Estimated by a model fitted to DFT

{"compound": "hexagonal La2O3", "system": "defect pair of substitutional selenium on the oxygen site and a lithium interstitial", "method": "ML-estimated HSE", "binding energy of the complex ((Se_O–Li_i)⁻¹ formed from Se_O⁰ + Li_i⁻¹, positive means attraction) [eV]": 0.4}
{"compound": "α-Al2O3", "space_group": "R-3c", "system": "defect pair of substitutional carbon on the oxygen site and substitutional indium on the aluminum site", "method": "ML-HSE", "binding energy of the complex (EF = Ev + Eg/2, positive means attraction) [eV]": 0.5}
{"compound": "monoclinic HfO2", "space_group": "P21/c", "system": "Re on Hf's site next to interstitial Fe", "method": "ML-predicted HSE", "binding energy of the complex (neutral pair from neutral constituents, positive means attraction) [eV]": 0.56}
{"compound": "quartz (O2Si)", "space_group": "P3221", "system": "defect pair of substitutional cadmium on the silicon site and a beryllium interstitial", "method": "estimated HSE", "binding energy of the complex ((Cd_Si–Be_i)⁰ formed from Cd_Si⁻² + Be_i⁺², positive means attraction) [eV]": 3.93}
{"compound": "zinc blende AsB", "system": "boron-vacancy-assisted migration of boron-site silver, q=+1", "method": "ML-predicted r²SCAN", "migration barrier [eV]": 3.29}
{"compound": "rutile GeO2", "space_group": "P42/mnm", "system": "Sc on Ge's site next to Si on Ge's site", "method": "ML-HSE", "remark": "shallow levels aren't counted", "charge-state transition level (−1/0) under the CBM [eV]": 3.1}
{"compound": "zinc blende CdTe", "system": "hafnium interstitial migration, q=+4", "method": "ML-HSE", "migration barrier [eV]": 1.64}
{"compound": "zinc blende Si0.5Ge0.5", "space_group": "F-43m", "system": "defect pair of substitutional scandium on the silicon site and a hydrogen interstitial, ordered mixed crystal", "method": "estimated HSE", "binding energy of the complex ((Sc_Si–H_i)⁻² formed from Sc_Si⁻¹ + H_i⁻¹, positive means attraction) [eV]": -0.13}